Approximate values from a learned model for known or invented materials (not first-principles results)

Calculations on amorphous La0.57W0.43O2.15 with ML-r²SCAN (remark: a learned potential made the glass) yield a static dielectric constant of 16.9.

Calculations on amorphous Si76H24 at 2.066 g/cm³ with ML-r²SCAN (remark: a learned potential made the glass) yield a static dielectric constant of 12.8.